Calculated results with some random noise added

{"formula": "wurtzite AlN", "case": "B in interstitial configuration with charge -1, unpaired electrons: 2", "xc": "approximate r2SCAN", "remark": "If the spin changes on the way, to 0 unpaired electrons, the barrier in r2SCAN could be as low as 0.70 eV; In HSE06 the form with 0 unpaired electrons is 0.08 eV lower, and its own barrier is 0.64 eV", "activation energy for migration (within the (0 0 1) plane) [eV]": 2.04}
{"formula": "rutile SnO2", "case": "Si on the Sn site paired with a Sn vacancy carrying total charge -4", "xc": "approximate r2SCAN", "diffusion barrier (along [0 0 1]) [eV]": 2.03}
{"formula": "cubic BN", "case": "nearest-neighbor pair of sulfur at a nitrogen site and beryllium replacing a boron atom", "xc": "approximate HSE06", "neutral-state association energy [eV]": 5.93}
{"formula": "monoclinic ZrO2", "case": "Ge on Zr's site next to Ta on Zr's site", "xc": "approximate HSE06", "remark": "some electrons of Ge_Zr–Ta_Zr(-2) may be the host's own", "-1/-2 charge-state transition energy above the VBM [eV]": 5}
{"formula": "2H-WSe2", "case": "Ti_W substitution", "xc": "approximate HSE06", "location of ε(-1/-2) above the valence band edge [eV]": 0.77}
{"formula": "Cu", "sg": "Fm-3m", "case": "Cu-site W with an adjacent Cu vacancy, fcc", "xc": "approximate r2SCAN", "migration energy (in all three dimensions) [eV]": 0.99}
{"formula": "corundum (Al2O3)", "case": "hafnium replacing an aluminum atom next to a vacant aluminum site", "xc": "approximate HSE06", "remark": "v_Al can rearrange into a lower defect", "binding energy of the pair in charge state 0 [eV]": 1.69}
{"formula": "Y3Al5O12", "case": "K_i with charge +1, garnet", "xc": "approximate r2SCAN", "remark": "1 of the search's elastic bands or relaxations gave no result, which could hide a lower path", "migration energy (in all three dimensions) [eV]": 0.84}
{"formula": "cuprite Cu2O", "case": "interstitial H", "xc": "approximate HSE06", "depth of the +1/0 level below the CBM [eV]": 1.81}
{"formula": "germanium", "case": "Sb replacing a Ge atom beside In at a Ge site", "xc": "approximate HSE06", "binding energy (positive if they attract) (Fermi level at the valence band's top) [eV]": 0.58}
{"formula": "α-quartz SiO2", "case": "extra H atom between lattice sites next to the Si vacancy", "xc": "approximate HSE06", "remark": "v_Si–H_i(-1) may not be converged", "thermodynamic charge transition level (0/-1) from the valence band [eV]": 3.32}
{"formula": "bixbyite In2O3", "sg": "Ia-3", "case": "O vacancy in the first coordination shell of a single N atom replacing O", "xc": "approximate HSE06", "binding energy of the neutral pair [eV]": 1.41}
{"formula": "hexagonal La2O3", "case": "first-neighbour pair formed by a vacancy left by a missing La atom and a single Al atom replacing La", "xc": "approximate HSE06", "remark": "the host may rearrange around Al_La–v_La(0); the host may rearrange around Al_La–v_La(-1); Al_La–v_La can rearrange into a lower defect", "E(0/-1) − E_VBM [eV]": 1.16}
{"formula": "TiO2", "sg": "I41/amd", "case": "Ga migration by the interstitial mechanism, anatase, charge +3", "xc": "approximate r2SCAN", "energy barrier for diffusion (excluding formation) (in all three dimensions) [eV]": 0.59}
{"formula": "monoclinic HfO2", "case": "Ba_Hf-F_i pair", "xc": "approximate HSE06", "remark": "Ba_Hf–F_i can rearrange into a lower defect; the host may rearrange around Ba_Hf(0); F_i can rearrange into a lower defect", "energy gain upon Ba_Hf(0) + F_i(-1) → Ba_Hf–F_i(-1) [eV]": 1.88}
{"formula": "SiC", "sg": "P63mc", "case": "interstitial Mn diffusion, 4H, charge +2, unpaired electrons: 5", "xc": "approximate HSE06", "diffusion barrier (within the (0 0 1) plane) [eV]": 1.96}